Estimates for ideal, clean interfaces

Cmcm NiB(111) on Fm-3m Li3Sb(111); estimated r2SCAN+rVV10 (remark: this method failed a lab check: work of separation); work of separation: 1.24 J/m²